Machine-learning estimates, not calculations

Compound; Theory; Remark; Result
orthorhombic platinum dioxide (100)/orthorhombic Sr2PdO3(001) junction; surrogate r2SCAN+rVV10; -; work of interfacial separation 1.19 J/m²
hexagonal close-packed lutetium(10-11)/half-Heusler YNiSb(100) junction; surrogate r2SCAN+rVV10; this method failed a lab check: work of separation; work of interfacial separation 2.5 J/m²
cubic niobium monoxide (100)/tetragonal Zr3Te(110) junction; surrogate r2SCAN+rVV10; -; work of interfacial separation 3.37 J/m²
R3m RbIO3(11-20) on Fd-3m MgSc2S4(110); surrogate r2SCAN+rVV10; -; work of interfacial separation 0.73 J/m²
R-3 CaPtF6(11-20) on Pnma LaAsTe(001); surrogate r2SCAN+rVV10; -; work of interfacial separation 1.72 J/m²
monoclinic strontium metaniobate (010)/half-Heusler TmNiSb(110) junction; surrogate r2SCAN+rVV10; -; work of interfacial separation 1.29 J/m²
hexagonal rhenium(10-10)/orthorhombic calcium sulfate (001) junction; surrogate r2SCAN+rVV10; this method failed a lab check: work of separation; work of interfacial separation 0.65 J/m²
L12 NbRh3(100)/tetragonal Hf3Te2(001) junction; surrogate r2SCAN+rVV10; -; work of interfacial separation 1.93 J/m²
quartz-type germanium dioxide (0001) covered by cerium(111); surrogate r2SCAN+rVV10; this method failed a lab check: a work of adhesion's change between two substrates; work of separation (WoS) 0.82 J/m²
tetragonal Ti5Te4(100)/cubic ErNiSb(110) junction; surrogate r2SCAN+rVV10; this method failed a lab check: work of separation; work of interfacial separation 1.05 J/m²
orthorhombic palladium monosilicide (011)/monoclinic Cu6Sn5(001) junction; surrogate r2SCAN+rVV10; -; work of interfacial separation 2.07 J/m²
indium tantalate (010) covered by osmium(0001); surrogate r2SCAN+rVV10; this method failed a lab check: a work of adhesion's change between two substrates; work of separation (WoS) 1.86 J/m²